ML-DFT (r2SCAN) gives monoclinic Os3Ta12Eu9O23 [C2] a ρ(300 K) of 95 micro-ohm cm. ML-r²SCAN+rVV10 with HSE06 band edges predicts that the TiN(001)/CaMoO4(001) interface has an n-SBH of 0.34 eV. ML-r²SCAN+rVV10 with HSE06 band edges gives I-42d ZnSnAs2(110) on I-43d Sc4C3(110) a hole barrier from ZnSnAs2 into Sc4C3 of -0.53 eV. ML-DFT (r2SCAN) gives cubic Sc4Zn12MgLi12Ge16 [I-43m] a predicted band gap of 0.00 eV. an ML model of the study of adsorption in HSE06 (starting from r²SCAN+rVV10's structures) gives a (111)-oriented surface of cubic V (vanadium) [Fm-3m] an E_ads of CO (HSE06) of -3.27 eV. ML-r²SCAN+rVV10 predicts that TiC(100) (Fm-3m) covered by BaHCl(001) (P4/nmm) (remark: this method failed a lab check) has a work of interfacial separation of 0.43 J/m². ML-r²SCAN with HSE06 band edges predicts that Sr vacancy in Sr3(PO4)2 [R-3m] (in the growth that favours it most) (remark: further charges may be stable) has a defect formation enthalpy with the Fermi energy at midgap of -1.61 eV. ML-r²SCAN with HSE06's shift predicts that amorphous Lu–Ti–O (24.7 at.% Lu, 12.7 at.% Ti and 62.5 at.% O) (remark: a learned potential made the glass; this method failed a lab check) has a predicted E_Tauc of 4.42 eV. ML-DFT (r2SCAN) predicts that cubic Rb2LiIrC6N6 [Fm-3m] has a predicted band gap of 5.91 eV. ML-r²SCAN+U predicts that tetragonal BeMg2Ba6I6O6 [I4/mmm] (at 300 K) has a κ_L (isotopically pure) of 1.27 W/mK. ML-DFT (r2SCAN) gives the Ca_Si–Si_Ca double antisite in tetragonal Rh5Ca2SiB2 [P4/mbm] (charge: 0) a site-exchange energy for two neighboring atoms of 2.63 eV. ML-hybrid DFT (HSE06) predicts that Ba4GeBr4 [C2/m] has a predicted band gap of 0.77 eV.